InAlSb (In content 37.5%)/In0.375Al0.625P0.125Sb0.875 heterojunction grown on InAs(001) / ML-HSE06 + spin-orbit coupling (remark: this method failed a lab check) / conduction-band offset (In0.375Al0.625P0.125Sb0.875 minus In0.375Al0.625Sb) -0.01 eV